Estimates for ideal, clean interfaces

ML-predicted r2SCAN+rVV10 run on Pm-3m ScAl3(111) on I-42d CuInS2(103) (remark: this method failed a lab check: work of separation) finished: work of separation W_sep = 1.6 J/m²
ML-predicted r2SCAN+rVV10 run on palladium silicide (10-10)/cobalt distannide (100) junction finished: work of separation W_sep = 2.3 J/m²
ML-predicted r2SCAN+rVV10 run on actinium(111)/zinc tin phosphide (110) junction (remark: this method failed a lab check: work of separation) finished: work of separation W_sep = 2 J/m²
ML-predicted r2SCAN+rVV10 run on P3121 BaZnO2(10-10) on I4/mmm Bi2O2Se(101) finished: work of separation W_sep = 1.1 J/m²
ML-predicted r2SCAN+rVV10 run on thorium mononitride (100)/rhombohedral alumina(11-23) junction (remark: this method failed a lab check: work of separation) finished: work of separation W_sep = 2.3 J/m²
ML-predicted r2SCAN+rVV10 run on calcium sulfate (100)/zinc fluoride (100) junction finished: work of separation W_sep = 0.5 J/m²
ML-predicted r2SCAN+rVV10 run on P63/mmc Nb2GaC(0001) on P63/mmc Zr(0001) finished: work of separation W_sep = 4.4 J/m²
ML-predicted r2SCAN+rVV10 run on praseodymium(0001)/SrMg₂Bi₂(0001) junction (remark: this method failed a lab check: work of separation) finished: work of separation W_sep = 1.4 J/m²
ML-predicted r2SCAN+rVV10 run on copper(110)/thorium diselenide (100) junction (remark: this method failed a lab check: work of separation) finished: work of separation W_sep = 1 J/m²
ML-predicted r2SCAN+rVV10 run on praseodymium hexaboride (111)/yttrium diboride (11-20) junction finished: work of separation W_sep = 2.4 J/m²
ML-predicted r2SCAN+rVV10 run on cubic cadmium selenide (111)A/thallium bismuth telluride (0001) junction finished: work of separation W_sep = 0.4 J/m²
ML-predicted r2SCAN+rVV10 run on InGaO₃(10-10)/yttrium phosphate (100) junction finished: work of separation W_sep = 1.1 J/m²
ML-predicted r2SCAN+rVV10 run on neodymium antimonide (100)/MgPSe₃(0001) junction (remark: this method failed a lab check: work of separation) finished: work of separation W_sep = 0.5 J/m²
ML-predicted r2SCAN+rVV10 run on Fd-3m Y2Ti2O7(110) on Fm-3m NaBr(110) finished: work of separation W_sep = 0.5 J/m²
ML-predicted r2SCAN+rVV10 run on cobalt monogermanide (100)/PrMg₂(110) junction finished: work of separation W_sep = 3.1 J/m²
ML-predicted r2SCAN+rVV10 run on potassium chloride (100)/magnesium telluride (10-10) junction finished: work of separation W_sep = 0.3 J/m²
ML-predicted r2SCAN+rVV10 run on P63/mmc V2AlC(0001) on P-6m2 TaN(11-20) finished: work of separation W_sep = 4.9 J/m²
ML-predicted r2SCAN+rVV10 run on tetragonal lead titanate (100)/selenium(10-10) junction finished: work of separation W_sep = 0.4 J/m²
ML-predicted r2SCAN+rVV10 run on iron rhodium (110)/nickel arsenide (10-10) junction finished: work of separation W_sep = 2.7 J/m²
ML-predicted r2SCAN+rVV10 run on platinum(II) sulfide (101)/cubic cadmium sulfide (110) junction finished: work of separation W_sep = 0.9 J/m²
ML-predicted r2SCAN+rVV10 run on Y₆WO₁₂(10-11)/aluminum phosphate (0001) junction finished: work of separation W_sep = 2.5 J/m²
ML-predicted r2SCAN+rVV10 run on P6/mmm LaGa2(0001) on Pbcn AlTaO4(010) (remark: this method failed a lab check: work of separation) finished: work of separation W_sep = 1.6 J/m²
ML-predicted r2SCAN+rVV10 run on platinum silicide (100)/bismuth niobate (010) junction (remark: this method failed a lab check: work of separation) finished: work of separation W_sep = 1.6 J/m²
ML-predicted r2SCAN+rVV10 run on hexagonal silicon nitride (10-10)/calcium monophosphide (10-10) junction finished: work of separation W_sep = 3.1 J/m²
ML-predicted r2SCAN+rVV10 run on magnesium antimonate (101)/disilicon dinitride oxide (110) junction finished: work of separation W_sep = 2.2 J/m²
ML-predicted r2SCAN+rVV10 run on Pd(001) on V-ended SrVO3(001) (cubic perovskite structure) (remark: this method has passed no lab check, and failed one on pairs that react) finished: work of separation W_sep = 1.7 J/m²
ML-predicted r2SCAN+rVV10 run on Au(001) on Zr-ended SrZrO3(010) (orthorhombic perovskite structure) (remark: this method failed a lab check: a work of adhesion's change between two substrates) finished: work of separation W_sep = 1 J/m²
ML-predicted r2SCAN+rVV10 run on arsenic trisulfide (010)/bismuth indate (100) junction finished: work of separation W_sep = 0.5 J/m²
ML-predicted r2SCAN+rVV10 run on Mg₃NF₃(100)/Mg₂NF(001) junction finished: work of separation W_sep = 2 J/m²
ML-predicted r2SCAN+rVV10 run on Pm(0001)/rhombohedral gallium oxide (01-12) junction (remark: this method failed a lab check: work of separation) finished: work of separation W_sep = 2.4 J/m²
ML-predicted r2SCAN+rVV10 run on tantalum arsenide (001)/FeAl₆(111) junction finished: work of separation W_sep = 3.8 J/m²
ML-predicted r2SCAN+rVV10 run on Fm-3m Fe3Si(110) on Pna21 MgGeN2(010) (remark: this method failed a lab check: work of separation) finished: work of separation W_sep = 2.4 J/m²